crystal & space group & system & functional & remark & result \\
\hline
CoVO₃·K₂O & Pnma & - & ML-r2SCAN+rVV10 & - & average electron effective mass 9.7 m_0 \\
orthorhombic Fe₃C(010)/monoclinic AlGa₃N₄(010) [wurtzite (11-20)] interface & - & - & ML-r2SCAN+rVV10 & this method failed a lab check & ideal work of separation 2.87 J m-2 \\
Au₂AsTe₂ (2L) & - & - & ML-r2SCAN+rVV10 & this method failed a lab check & W_sep 0.401 J m-2 \\
a-Si₀.₈₆Sr₀.₀₅Y₀.₀₄Al₀.₀₅O₁.₉₁ & - & - & ML-r²SCAN & a learned potential made the glass & estimated bandgap energy with band tails included 4.77 eV \\
Fe2Al2Se5 & Cm & - & ML-r2SCAN+rVV10 & - & effective mass of holes 3.6 m_0 \\
AcZnIO6 & P312 & Ac and I on each other's sites, charge: 0 & ML-r²SCAN & - & site-exchange energy for two neighboring atoms 5.72 eV \\
ordered Sr₀.₅Ca₀.₅O & I4₁/amd & point defect La_Sr & ML-DD-RSH-CAM & further charges may be stable & (0/+) defect level above the top of the valence band 6.52 eV \\
amorphous Si72Gd28 oxide & - & - & an ML model of a learned potential & - & ρ 3.23 g/cc \\
a-Si₀.₆₇Ti₀.₂₃P₀.₁O₂.₀₅ & - & - & ML-r2SCAN+rVV10 & a learned potential made the glass & ρ 2.46 g/cc \\
YScCu2Se4 & P1 & (010) surface & ML-r²SCAN & - & surface energy σ 0.43 J m-2 \\
silver zinc germanide Ag₃Zn₂Ge & P3̄m1 & - & ML-r²SCAN & - & bulk modulus B 95 GPa \\
amorphous Al70Sr13Fe10Lu7 oxide & - & - & ML-r2SCAN+rVV10 & a learned potential made the glass & ρ 3.99 g/cc \\
Si₁₆BC₁₄N & P1 & - & ML-r2SCAN and HSE06 & - & static dielectric constant ε0 9.8 \\
F-43m NiMnSb(100) on Ibam Ba2ZnAs2(010) & - & - & ML-r2SCAN+rVV10 with HSE06 band edges & this method failed a lab check & n-SBH 0.32 eV \\
cadmium aluminum tin nitride CdAl₃SnN₅ & P222₁ & - & ML-r²SCAN & - & static dielectric constant ε0 9.9 \\
cubic TaN(100) on orthorhombic AgCu₂PS₄(010) & - & - & ML-r2SCAN+rVV10 with HSE06 band edges & this method failed a lab check & n-SBH 1.39 eV \\
scandium molybdenum nitride Sc₆Mo₁₁N₂₀ & I4mm & - & ML-r²SCAN & - & bulk modulus B 279 GPa \\
amorphous Si55La39Al6 oxide & - & - & ML-r²SCAN & a learned potential made the glass & estimated bandgap energy with band tails included 4.55 eV \\
HoSi5SbTe3Se6 & R3m & Sn on Sb's site & ML-r2SCAN+rVV10 with HSE06 band edges & further charges may be stable; 4f levels left out & (-/0) defect level above the top of the valence band 0.07 eV \\
potassium molybdenum arsenide K₃MoAs₃ & C2/m & (1 1 1̄)-oriented surface & ML-r²SCAN & - & ionisation energy 2.67 eV \\
Sc2Al & I4/mcm & (101) surface & ML-r²SCAN & - & workfunction 3.38 eV \\
I4/mmm In(101) on Pnma SrY2O4(001) & - & - & ML-r2SCAN+rVV10 with HSE06 band edges & this method failed a lab check & n-SBH 1.67 eV \\
CoMnGe & P-62m & neutral Mn vacancy, Mn-rich & ML-r²SCAN & - & E_form 1.28 eV \\
Al₂NSb & Pmc2₁ & (1 1 0)-oriented surface & ML-r²SCAN & - & surface energy σ 0.63 J m-2 \\